Estimates for ideal, clean interfaces

Within surrogate r2SCAN+rVV10, I41/amd Sn(110) on Cmcm NiB(111) is found to have a work of interfacial separation of 1.8 J m⁻².